Ag2 Se2 Si1 Te1 (space group No. 36) by ML-r2SCAN+rVV10 -> ΔE_f -0.21 eV/atom
Ga1 O12 Sb7 (space group No. 15), gallium–antimony anti-site defect pair, charge: 0 by ML-r2SCAN -> defect formation energy E_form of a closely spaced antisite pair 1.85 eV
In₀.₄₃₇₅Ga₀.₅₆₂₅As₀.₉₃₇₅Sb₀.₀₆₂₅/Zn₀.₀₆₂₅Cd₀.₅₆₂₅Mg₀.₃₇₅S₀.₃₇₅Te₀.₆₂₅ heterojunction, coherently strained to (001)-oriented InP by ML-HSE06+SOC (remark: this method failed a lab check) -> CBO (Zn₀.₀₆₂₅Cd₀.₅₆₂₅Mg₀.₃₇₅S₀.₃₇₅Te₀.₆₂₅ − In₀.₄₃₇₅Ga₀.₅₆₂₅As₀.₉₃₇₅Sb₀.₀₆₂₅) 0.68 eV
KSb₀.₂₅Ta₀.₇₅O₃/KTaO₃ heterojunction, coherently strained to (001)-oriented SrTiO₃ by an ML model of a dielectric-dependent hybrid+SOC (remark: this method failed a lab check) -> VBO (KTa₀.₇₅Sb₀.₂₅O₃ − KTaO₃) -0.22 eV
Ag1 Sn1 Y1 (space group No. 189) by ML-r2SCAN -> ω_p 1.51 eV
Sc2Ti13Re4Os2B18 (space group Cmmm) by ML-PBEsol -> shear elastic modulus 182 GPa
F10 Gd3 Rb1 (space group No. 186) by ML-r2SCAN -> hole effective mass m_h* 23.2 m_0
melt-quenched amorphous Sb₁₄Te₈₆ by ML-r2SCAN+D3 (remark: a learned potential made the glass) -> formation energy 0.07 eV/atom
Al1 Ca4 N1 (space group No. 63) by ML-HSE06 -> estimated energy band gap 0.00 eV
Cu1 Ga1 Se1 Te1 (space group No. 9), point defect Fe_Cu by ML-r2SCAN+rVV10 with HSE06 band edges (remark: further charges may be stable) -> transition level ε(0/1+) measured from the VBM 0.80 eV
Ge/Cd₀.₃₇₅Zn₀.₆₂₅S heterojunction, coherently strained to (001)-oriented AlP by ML-HSE06+SOC (remark: this method failed a lab check) -> VBO (Ge − Zn₀.₆₂₅Cd₀.₃₇₅S) 2.15 eV
melt-quenched amorphous Ga₃₅Si₂₀Te₄₅ by ML-r2SCAN+D3 (remark: a learned potential made the glass) -> formation energy -0.18 eV/atom